Estimates, from a fitted model

For each compound: ML-estimated energy gap [electron volts]; ML-estimated Debye temperature [K]; ML-estimated mean atomic volume [Å³]; ML-estimated zero-frequency dielectric constant; ML-estimated compression modulus [gigapascals]
HgGd2ZnO5 3.22, 304, 13.93, 16.1, 128
R3c Ag3P0.77Sb0.23Se3 1.91, 125, 23.2, 17.9, 29.5
CrMoO4 1.24, 651, 10.44, 18.6, 203
Tl0.95Na0.05GaS2 2.73, 191, 24.2, 22.7, 33.2
Rb0.2Cs0.8Gd2NaS4 3.54, 254, 26.4, 12.4, 44.6
AgBi(SbS3)2 1.20, 194, 23.7, 58, 35.4
CsPbBr2.5Cl0.5 2.46, 124, 38.2, 24.5, 15.9
Al4Fe1.8BiRh1.2O12 1.80, 555, 10.07, 20.3, 187
FeAs2S 0.34, 416, 16.46, 26.7, 97
Al2Hg0.9Sn0.1O4 3.81, 412, 11.44, 10.6, 163
LaMg2ZnH7 2.69, 492, 10.76, 15.4, 55
PtBr4 1.27, 126, 28.3, 5.5, 16.3
SrPrAgTe3 1.47, 180, 31.5, 15.6, 38.4
Cu(BrO3)2 2.82, 239, 14.68, 6.7, 23.2
Sr4Sb3S8Cl 1.97, 240, 25.9, 22.5, 38.2
CsHoSe2 3.05, 204, 31.8, 11.1, 39.5